Estimates from a network trained on simulations for known or invented materials (not calculations).

According to ML-r2SCAN, Ca$_{2}$SnO$_{4}$ (Cm) (300 K) has a four phonon percent of heat carrying phonons scattering of 7.
At the ML-r2SCAN level, LaRh$_{2}$Pt$_{9}$ (I4$_{1}$/amd) shows a reflectance (450 nm) of 62 %.